amorphous hafnium oxide–Au<sub>3</sub>Pt interface, interfacial oxygen 2 nm⁻² | ML-r²SCAN (remark: a learned potential made the glass) | unrelaxed work of separation: 1.89 J/m²
amorphous zirconia–Sn<sub>3</sub>Ti interface | ML-r²SCAN (remark: a learned potential made the glass) | unrelaxed work of separation: 1.13 J/m²
amorphous zirconia–crystalline Mo<sub>3</sub>Ti interface | ML-r²SCAN (remark: a learned potential made the glass) | unrelaxed work of separation: 3.19 J/m²
amorphous hafnium silicate–Al<sub>3</sub>Hf interface, interfacial oxygen 2 nm⁻² | ML-r²SCAN (remark: a learned potential made the glass) | unrelaxed work of separation: 1.57 J/m²
amorphous hafnium oxide–crystalline PtZn interface | ML-r²SCAN (remark: a learned potential made the glass) | unrelaxed work of separation: 1.38 J/m²
amorphous hafnium silicate–Ir<sub>3</sub>Ni interface, interfacial oxygen 7 nm⁻² | ML-r²SCAN (remark: a learned potential made the glass) | unrelaxed work of separation: 0.99 J/m²
Hf3Pd on amorphous ZrO2 with 7 O/nm² between them | ML-r²SCAN (remark: a learned potential made the glass) | unrelaxed work of separation: 3.92 J/m²
Zr3Fe on amorphous ZrO2 | ML-r²SCAN (remark: a learned potential made the glass) | unrelaxed work of separation: 3.86 J/m²
amorphous silica–Ti<sub>3</sub>Ag interface | ML-r²SCAN (remark: a learned potential made the glass) | unrelaxed work of separation: 1.57 J/m²
amorphous zirconia–crystalline titanium carbide interface | ML-r²SCAN (remark: a learned potential made the glass) | unrelaxed work of separation: 1.79 J/m²
Lu3Si on amorphous Al2O3 | ML-r²SCAN (remark: a learned potential made the glass) | unrelaxed work of separation: 3.76 J/m²
amorphous zirconia–crystalline Ta<sub>3</sub>NbC<sub>4</sub> interface | ML-r²SCAN (remark: a learned potential made the glass) | unrelaxed work of separation: 2.01 J/m²
amorphous alumina–crystalline AlVC<sub>2</sub> interface, interfacial oxygen 2 nm⁻² | ML-r²SCAN (remark: a learned potential made the glass) | unrelaxed work of separation: 2.72 J/m²
amorphous alumina–Ru<sub>3</sub>Fe interface | ML-r²SCAN (remark: a learned potential made the glass) | unrelaxed work of separation: 1.59 J/m²
amorphous silica–cobalt interface | ML-r²SCAN (remark: a learned potential made the glass) | unrelaxed work of separation: 0.99 J/m²
Hf3Ta on amorphous SiO2 | ML-r²SCAN (remark: a learned potential made the glass) | unrelaxed work of separation: 3.39 J/m²
crystalline AuPtN2 on amorphous Al2O3 | ML-r²SCAN (remark: a learned potential made the glass) | unrelaxed work of separation: 1.29 J/m²
amorphous zirconia–crystalline ZrV interface, interfacial oxygen 4.5 nm⁻² | ML-r²SCAN (remark: a learned potential made the glass) | unrelaxed work of separation: 3.77 J/m²
amorphous hafnium oxide–MgW interface | ML-r²SCAN (remark: a learned potential made the glass) | unrelaxed work of separation: 2.02 J/m²
La3Au on amorphous HfSiO4 | ML-r²SCAN (remark: a learned potential made the glass) | unrelaxed work of separation: 2.68 J/m²
amorphous hafnium silicate–MnW interface | ML-r²SCAN (remark: a learned potential made the glass) | unrelaxed work of separation: 1.88 J/m²
amorphous alumina–ZnAu interface | ML-r²SCAN (remark: a learned potential made the glass) | unrelaxed work of separation: 0.88 J/m²
amorphous zirconia–crystalline TaSn interface | ML-r²SCAN (remark: a learned potential made the glass) | unrelaxed work of separation: 1.39 J/m²
amorphous zirconia–crystalline Ti<sub>3</sub>HfN<sub>4</sub> interface, interfacial oxygen 7 nm⁻² | ML-r²SCAN (remark: a learned potential made the glass) | unrelaxed work of separation: 4.94 J/m²
amorphous hafnium oxide–largely disordered CaRu interface | ML-r²SCAN (remark: a learned potential made the glass) | unrelaxed work of separation: 3.63 J/m²
amorphous hafnium silicate–HfNb interface | ML-r²SCAN (remark: a learned potential made the glass) | unrelaxed work of separation: 2.75 J/m²
amorphous alumina–crystalline Pt<sub>3</sub>Mo interface, interfacial oxygen 4.5 nm⁻² | ML-r²SCAN (remark: a learned potential made the glass) | unrelaxed work of separation: 2.08 J/m²
Nb3Mn on amorphous SiO2 | ML-r²SCAN (remark: a learned potential made the glass) | unrelaxed work of separation: 2.11 J/m²
amorphous hafnium oxide–MnMo interface, interfacial oxygen 7 nm⁻² | ML-r²SCAN (remark: a learned potential made the glass) | unrelaxed work of separation: 2.75 J/m²
amorphous hafnium silicate–crystalline W<sub>3</sub>Ir interface | ML-r²SCAN (remark: a learned potential made the glass) | unrelaxed work of separation: 1.92 J/m²
amorphous silica–W<sub>3</sub>Si interface | ML-r²SCAN (remark: a learned potential made the glass) | unrelaxed work of separation: 0.91 J/m²
Pt3Ca on amorphous ZrO2 | ML-r²SCAN (remark: a learned potential made the glass) | unrelaxed work of separation: 2.35 J/m²